Pnma Pt3Ge2(001) on F-43m BeS(110)
functional: ML-r2SCAN+rVV10 with HSE06 band edges
remark: this method failed a lab check
n-SBH: 1.92 eV

K$_{0.5}$Ag$_{0.5}$NbO$_{3}$/SrZr$_{0.5}$Sn$_{0.5}$O$_{3}$ heterojunction, coherently strained to (001)-oriented LaAl$_{0.25}$Sc$_{0.75}$O$_{3}$
functional: an ML model of a dielectric-dependent hybrid + spin-orbit coupling
remark: this method failed a lab check
conduction band step from the first layer to the second layer: 3.17 eV

Sc$_{2}$In$_{4}$O$_{9}$ (scandium indium oxide) (space group P$\bar{3}$c1), (11$\bar{2}$0) face
functional: ML-r²SCAN
IP: 6.27 eV

amorphous Sb34As27Te39
functional: ML-r²SCAN
remark: a learned potential made the glass
static k value: 40.3

amorphous Al$_{27.5}$Mg$_{19.1}$O$_{39.5}$N$_{13.9}$
functional: ML-HSE
remark: a learned potential made the glass
predicted E$_{g}$ including tail states: 3.58 eV

amorphous gallium-tellurium-sulfur (6 at.% Ga, 67 at.% Te and 27 at.% S)
functional: an ML model of a learned potential
ρ$_{mass}$: 5.08 g/cc

As4 Cd5 Ge2 P3 Tl3 (space group Immm), (011) face
functional: ML-r2SCAN+rVV10
surface energy: 0.55 J/m2

LaGaO$_{3}$/Ba$_{0.5}$Pb$_{0.5}$Hf$_{0.25}$Ge$_{0.75}$O$_{3}$ heterojunction, coherently strained to (001)-oriented SrZr$_{0.75}$Sn$_{0.25}$O$_{3}$
functional: an ML model of a dielectric-dependent hybrid + spin-orbit coupling
remark: this method failed a lab check
conduction band step from the first layer to the second layer: -1.69 eV